Machine-learning estimates, not calculations

| formula | method | remark | result |
|---|---|---|---|
| cubic ThTe(111) grown on cubic TaC(100) | surrogate r2SCAN+rVV10 | - | work of separation (WoS) 1.9 J/m² |
| cubic RbCl(100) grown on hexagonal MgTe(10-10) | surrogate r2SCAN+rVV10 | - | work of separation (WoS) 0.39 J/m² |
| P-6m2 WC(10-11) on P-6m2 MoP(10-11) | surrogate r2SCAN+rVV10 | - | work of separation (WoS) 4.2 J/m² |
| cubic Pt(100) grown on rhombohedral Bi2Se3(0001) | surrogate r2SCAN+rVV10 | this method failed a lab check: work of separation | work of separation (WoS) 1.53 J/m² |
| tetragonal NbRu(101) grown on hexagonal Er(0001) | surrogate r2SCAN+rVV10 | - | work of separation (WoS) 3.56 J/m² |
| cubic LaSe(100) grown on tetragonal Ba2ZnN2(001) | surrogate r2SCAN+rVV10 | this method failed a lab check: work of separation | work of separation (WoS) 1.8 J/m² |
| cubic Pd(110) grown on tetragonal Ta3B2(110) | surrogate r2SCAN+rVV10 | - | work of separation (WoS) 5.17 J/m² |
| Pnma Ni2Ge(100) on I4/mmm Hf3Te2(001) | surrogate r2SCAN+rVV10 | - | work of separation (WoS) 1.05 J/m² |
| cubic CuAu3(100) grown on orthorhombic YGe(001) | surrogate r2SCAN+rVV10 | - | work of separation (WoS) 2.64 J/m² |
| cubic Au(110) grown on cubic HfB12(110) | surrogate r2SCAN+rVV10 | - | work of separation (WoS) 3.32 J/m² |
| trigonal SrZn2As2(10-11) grown on orthorhombic CaCl2(010) | surrogate r2SCAN+rVV10 | - | work of separation (WoS) 0.4 J/m² |
| hexagonal PdTe(10-11) grown on hexagonal CdS(10-10) | surrogate r2SCAN+rVV10 | this method failed a lab check: work of separation | work of separation (WoS) 0.73 J/m² |
| cubic NiAl(110) grown on tetragonal Nb3B2(100) | surrogate r2SCAN+rVV10 | - | work of separation (WoS) 4.11 J/m² |
| cubic LaSb(100) grown on hexagonal Ti3Al(10-10) | surrogate r2SCAN+rVV10 | - | work of separation (WoS) 2.21 J/m² |
| hexagonal Mo2GaC(0001) grown on hexagonal Ru(10-10) | surrogate r2SCAN+rVV10 | - | work of separation (WoS) 5.85 J/m² |
| I222 Ag2BaSnSe4(001) on R-3m BaGeF6(10-10) | surrogate r2SCAN+rVV10 | - | work of separation (WoS) 0.48 J/m² |
| hexagonal TlInS2(0001) grown on orthorhombic InVO4(010) | surrogate r2SCAN+rVV10 | - | work of separation (WoS) 0.48 J/m² |
| tetragonal K2PdCl4(100) grown on trigonal CaMg2Bi2(0001) | surrogate r2SCAN+rVV10 | - | work of separation (WoS) 0.49 J/m² |
| orthorhombic BaH2(100) grown on tetragonal K2PtCl4(111) | surrogate r2SCAN+rVV10 | - | work of separation (WoS) 0.42 J/m² |
| cubic ZrB12(110) grown on orthorhombic TaNi3(010) | surrogate r2SCAN+rVV10 | - | work of separation (WoS) 4.97 J/m² |
| trigonal Ta2C(01-11) grown on orthorhombic IrGe(001) | surrogate r2SCAN+rVV10 | - | work of separation (WoS) 3.63 J/m² |
| P-3m1 Ti2O(01-11) on Pbcn Mo2C(010) | surrogate r2SCAN+rVV10 | - | work of separation (WoS) 4.12 J/m² |
| P21/m Nb2Se3(10-1) on Fm-3m Al(100) | surrogate r2SCAN+rVV10 | - | work of separation (WoS) 0.74 J/m² |
| P4/mmm FePt(101) on Fm-3m ErAs(100) | surrogate r2SCAN+rVV10 | - | work of separation (WoS) 2.19 J/m² |
| orthorhombic CuSe2(101) grown on cubic Pd13Te3(100) | surrogate r2SCAN+rVV10 | - | work of separation (WoS) 1.86 J/m² |
| orthorhombic Ni2Si(100) grown on hexagonal Zr3Al3C5(0001) | surrogate r2SCAN+rVV10 | - | work of separation (WoS) 3.32 J/m² |
| Sc(0001)/Ti-ended TiB2(0001) (aluminium diboride type) | surrogate r2SCAN+rVV10 | this method has passed no lab check, and failed one on pairs that react | interfacial cleavage energy 3.45 J/m² |
| cubic Nb3Ge(100) grown on orthorhombic InPO4(011) | surrogate r2SCAN+rVV10 | this method failed a lab check: work of separation | work of separation (WoS) 2.67 J/m² |
| tetragonal Mo3B2(201) grown on monoclinic CuAl(11-2) | surrogate r2SCAN+rVV10 | - | work of separation (WoS) 4.02 J/m² |
| cubic TlBr(100) grown on tetragonal CaHI(001) | surrogate r2SCAN+rVV10 | - | work of separation (WoS) 0.2 J/m² |
| Fm-3m HfC(100) on Fm-3m TaC(100) | surrogate r2SCAN+rVV10 | - | work of separation (WoS) 4.28 J/m² |
| P63/mmc Ti(10-10) on C2/m Ga2O3(100) | surrogate r2SCAN+rVV10 | this method failed a lab check: work of separation | work of separation (WoS) 2.27 J/m² |